Machine-learning estimates for materials that may not exist (not calculations):

PbHf(AsO₄)₂ (R3m, #160) | ML-r2SCAN | bulk modulus 86 GPa
amorphous Si₀.₈₇Y₀.₁₃O₀.₇₇₄N₀.₇₇₄ | ML-r2SCAN with HSE06's shift (remark: a learned potential made the glass; this method failed a lab check) | predicted Tauc gap 4.81 eV
amorphous Fe₇₃Ni₁₃Al₉Nb₅ (at.%) | ML-r2SCAN (remark: a learned potential made the glass; the modulus is about 15% above a fully relaxed glass's) | Young's modulus 142 GPa
amorphous (HfO₂)₀.₅₆(La₂O₃)₀.₁₉(TiO₂)₀.₂₅ | ML-r2SCAN with HSE06's shift (remark: a learned potential made the glass; this method failed a lab check) | predicted Tauc gap 4.54 eV
Ba₄La₄ZnPd₃Au₄ (011) (Pmmn, #59) | ML-r2SCAN+rVV10 | surface energy 0.76 J/m2
amorphous (ZnO)₀.₇₁₃(In₂O₃)₀.₁₄₉(SnO₂)₀.₁₃₈ | ML-r2SCAN+rVV10 (remark: a learned potential made the glass) | Young's modulus 103 GPa
Sc₃SnP (310) (Pm-3m, #221) | ML-PBEsol | work function 3.43 eV
potassium(110)/lead(II) oxide (001) | ML-r2SCAN+rVV10 with HSE06 band edges | electron barrier -0.06 eV